Neural-network predictions for real and hypothetical materials.

Calculations on a-(SnO2)0.423(ZnO)0.349(HfO2)0.169(In2O3)0.058 with ML-r2SCAN (remark: a learned potential made the glass) yield a static dielectric constant of 15.7.
Calculations on amorphous As24Sb14Ge4Se58 with ML-r2SCAN (remark: a learned potential made the glass) yield a static dielectric constant of 14.6.
Calculations on amorphous Ge24S64Si12 with ML-r2SCAN (remark: a learned potential made the glass) yield a static dielectric constant of 5.70.
With ML-r2SCAN, we obtain for amorphous Mg87Ge7Ga6 oxide (remark: a learned potential made the glass) a static dielectric constant of 10.1.
Calculations on a-Al0.77Si0.23O0.741N0.582 with ML-r2SCAN (remark: a learned potential made the glass) yield a static dielectric constant of 9.0.
Calculations on a-(Ta2O5)0.339(La2O3)0.236(MgO)0.268(HfO2)0.157 with ML-r2SCAN (remark: a learned potential made the glass) yield a static dielectric constant of 19.9.
Calculations on a-La13Se87 with ML-r2SCAN (remark: a learned potential made the glass) yield a static dielectric constant of 12.9.
With ML-r2SCAN, we obtain for amorphous B59Bi20Si13Ba8 oxide (remark: a learned potential made the glass) a static dielectric constant of 8.7.